Machine-learning estimates, not calculations

crystal & functional & remark & work of separation W$_{sep}$ [J/m2] \\
\hline
cubic V$_{3}$Si(110) grown on L12 HfIr$_{3}$(110) & ML-predicted r2SCAN+rVV10 & - & 7.1 \\
tetragonal CuAl$_{2}$(211) grown on TiSi2-type RuAl$_{2}$(111) & ML-predicted r2SCAN+rVV10 & this method failed a lab check: work of separation & 2.6 \\
γ-AgI(110) grown on paraelectric BaAl$_{2}$O$_{4}$(0001) & ML-predicted r2SCAN+rVV10 & - & 0.5 \\
α-Pt$_{2}$Si(112) grown on cubic LaRu$_{2}$(100) & ML-predicted r2SCAN+rVV10 & - & 3.3 \\
orthorhombic Ag$_{3}$Sn(001) grown on fcc Co(110) & ML-predicted r2SCAN+rVV10 & - & 2.7 \\
D0a TaNi$_{3}$(010) grown on hexagonal CaIn$_{2}$P$_{2}$(10$\bar{1}$0) & ML-predicted r2SCAN+rVV10 & this method failed a lab check: work of separation & 2.7 \\
cubic NbO(100) grown on hexagonal SrAgP(10$\bar{1}$0) & ML-predicted r2SCAN+rVV10 & this method failed a lab check: work of separation & 1.4 \\
Pm-3m FeNi3(110) on Cmcm Zr3AlN(021) & ML-predicted r2SCAN+rVV10 & - & 4.4 \\
cubic HfW$_{2}$(110) grown on cubic GaN(110) & ML-predicted r2SCAN+rVV10 & this method failed a lab check: work of separation & 4 \\
CuPd(110)/CeO$_{2}$(111) interface & ML-predicted r2SCAN+rVV10 & this method failed a lab check: a work of adhesion's change between two substrates & 1.4 \\
fcc Th(111) grown on trigonal ZrS$_{2}$(0001) & ML-predicted r2SCAN+rVV10 & this method failed a lab check: work of separation & 2.5 \\
cubic SrPd$_{2}$(111) grown on rhombohedral RbHoSe$_{2}$(10$\bar{1}$4) & ML-predicted r2SCAN+rVV10 & this method failed a lab check: work of separation & 1 \\
film of TiRu(100) on Tl2PtCl6(100) & ML-predicted r2SCAN+rVV10 & this method failed a lab check: work of separation & 2.7 \\
Pm-3m TmIn3(100) on P63/mmc Zr(0001) & ML-predicted r2SCAN+rVV10 & - & 3 \\
P63/mmc VP(10-10) on Pm-3m SrHg(110) & ML-predicted r2SCAN+rVV10 & - & 1.6 \\
Fdd2 Sr3P4(110) on P43212 ZnP2(001) & ML-predicted r2SCAN+rVV10 & - & 0.8 \\
cubic ScAl$_{3}$(100) grown on L12 Ni$_{3}$Si(111) & ML-predicted r2SCAN+rVV10 & - & 3.7 \\
WC-type MoP(10$\bar{1}$0) grown on cubic MgTe$_{2}$(100) & ML-predicted r2SCAN+rVV10 & this method failed a lab check: work of separation & 0.8 \\
I4/mmm Pr2O2Te(103) on F-43m LiZnP(110) & ML-predicted r2SCAN+rVV10 & - & 0.9 \\
orthorhombic RuB$_{2}$(001) grown on δ-NbN(100) & ML-predicted r2SCAN+rVV10 & - & 2.7 \\
AlB2-type YbSi$_{2}$(11$\bar{2}$1) grown on cubic BaS(100) & ML-predicted r2SCAN+rVV10 & this method failed a lab check: work of separation & 0.8 \\
Cmcm SrSn(001) on Fmmm Cs2P3(001) & ML-predicted r2SCAN+rVV10 & this method failed a lab check: work of separation & 0.2 \\
hexagonal Mg(10$\bar{1}$1) grown on orthorhombic InS(010) & ML-predicted r2SCAN+rVV10 & this method failed a lab check: work of separation & 1.7 \\
TiSi$_{2}$(010) [Cmcm] grown on δ-Ni$_{2}$Si(101) & ML-predicted r2SCAN+rVV10 & - & 3.8 \\
tetragonal Ta$_{4}$N$_{5}$(001) grown on CsCl-type LiTl(100) & ML-predicted r2SCAN+rVV10 & - & 1.8 \\
P63/mcm Y5Ge3(0001) on R-3c Ga2O3(0001) & ML-predicted r2SCAN+rVV10 & this method failed a lab check: work of separation & 3 \\
rhombohedral GeTe(11$\bar{2}$0) grown on cubic Rb$_{2}$TeCl$_{6}$(100) & ML-predicted r2SCAN+rVV10 & - & 0.2 \\
B$_{27}$-TiB(001) grown on bcc Ta(110) & ML-predicted r2SCAN+rVV10 & - & 4.9 \\
hexagonal V$_{2}$AlC(0001) grown on rhombohedral In$_{6}$WO$_{12}$(0001) & ML-predicted r2SCAN+rVV10 & this method failed a lab check: work of separation & 3.3 \\
CoAl(110)/ε-TaN-type TaN(10$\bar{1}$1) interface & ML-predicted r2SCAN+rVV10 & this method has passed no lab check, and failed one on pairs that react & 3.2 \\
cubic ScSe(100) grown on tetragonal Pd$_{4}$Se(110) & ML-predicted r2SCAN+rVV10 & - & 2.8 \\
hexagonal LaZn$_{5}$(0001) grown on cubic ZrN(100) & ML-predicted r2SCAN+rVV10 & - & 1.8 \\